A fitted model's guesses (not simulated directly):

We ran ML-r²SCAN on amorphous Si61La39 oxynitride with 54% N (remark: a learned potential made the glass) and found that its low-frequency dielectric constant is 15.9.
When amorphous Zn60Al40 oxynitride with 18% N is calculated with ML-r²SCAN (remark: a learned potential made the glass), the low-frequency dielectric constant is 10.9.
When a-MgZrSiHfOxNy (Mg:Zr:Si:Hf = 40:26:20:14, O:N = 41:59) is calculated with ML-r²SCAN (remark: a learned potential made the glass), the low-frequency dielectric constant is 17.6.
When a-B₀.₄Al₀.₃₃Si₀.₂₃In₀.₀₄O₁.₆₁₅ is calculated with ML-r²SCAN (remark: a learned potential made the glass), the low-frequency dielectric constant is 5.20.
We ran ML-r²SCAN on a-ZrO2-Ta2O5-Ga2O3 (molar ratio 75:16.2:8.8) (remark: a learned potential made the glass) and found that its low-frequency dielectric constant is 20.8.
When amorphous Sn65Zr26Te9 oxide is calculated with ML-r²SCAN (remark: a learned potential made the glass), the low-frequency dielectric constant is 16.3.
When a-Si₀.₈₂Zr₀.₁W₀.₀₈O₂.₀₈ is calculated with ML-r²SCAN (remark: a learned potential made the glass), the low-frequency dielectric constant is 4.85.
We ran ML-r²SCAN on amorphous Cu72P15Si13 oxide (remark: a learned potential made the glass) and found that its low-frequency dielectric constant is 9.7.
We ran ML-r²SCAN on amorphous Zr58Bi21Ti17Hf4 oxide (remark: a learned potential made the glass) and found that its low-frequency dielectric constant is 25.2.
We ran ML-r²SCAN on a-Ga₀.₃₆Si₀.₁₆Te₀.₄₈ (remark: a learned potential made the glass) and found that its low-frequency dielectric constant is 14.6.
When a-Si₀.₆Na₀.₂₅P₀.₁₅O₁.₇ is calculated with ML-r²SCAN (remark: a learned potential made the glass), the low-frequency dielectric constant is 4.93.
We ran ML-r²SCAN on a-HfBaAlOxNy (Hf:Ba:Al = 53:30:17, O:N = 66:34) (remark: a learned potential made the glass) and found that its low-frequency dielectric constant is 16.1.
We ran ML-r²SCAN on a-Te₀.₄₄Ta₀.₂₈Ti₀.₂₈O₂.₁₄ (remark: a learned potential made the glass) and found that its low-frequency dielectric constant is 22.5.
When amorphous Si43Ta39Sc18 oxide is calculated with ML-r²SCAN (remark: a learned potential made the glass), the low-frequency dielectric constant is 9.9.
When a-La₀.₅Si₀.₃₁Ta₀.₁₉O₁.₈₄₅ is calculated with ML-r²SCAN (remark: a learned potential made the glass), the low-frequency dielectric constant is 16.6.
We ran ML-r²SCAN on a-Ta₀.₇₁B₀.₂Ge₀.₀₉O₂.₂₅₅ (remark: a learned potential made the glass) and found that its low-frequency dielectric constant is 14.3.
We ran ML-r²SCAN on a-Ta₀.₇₅Nb₀.₂₅O₂.₅ (remark: a learned potential made the glass) and found that its low-frequency dielectric constant is 20.5.
When amorphous B89Hf11 oxide is calculated with ML-r²SCAN (remark: a learned potential made the glass), the low-frequency dielectric constant is 4.70.
When a-Na₀.₄₄Ti₀.₃₄La₀.₂₂O₁.₂₃ is calculated with ML-r²SCAN (remark: a learned potential made the glass), the low-frequency dielectric constant is 15.9.
We ran ML-r²SCAN on a-SiZrCaOxNy (Si:Zr:Ca = 72:22:6, O:N = 70:30) (remark: a learned potential made the glass) and found that its low-frequency dielectric constant is 8.9.
We ran ML-r²SCAN on amorphous Ba12Sb5Se54In29 (remark: a learned potential made the glass) and found that its low-frequency dielectric constant is 19.4.
We ran ML-r²SCAN on a-In₀.₄₅Ga₀.₂₇Sn₀.₁₇Si₀.₁₁O₁.₆₄ (remark: a learned potential made the glass) and found that its low-frequency dielectric constant is 13.3.
We ran ML-r²SCAN on a-Al₀.₅₆Si₀.₂₉Ca₀.₁₅O₁.₅₇ (remark: a learned potential made the glass) and found that its low-frequency dielectric constant is 7.46.
When amorphous La49Nb43Ta8 oxide is calculated with ML-r²SCAN (remark: a learned potential made the glass), the low-frequency dielectric constant is 22.3.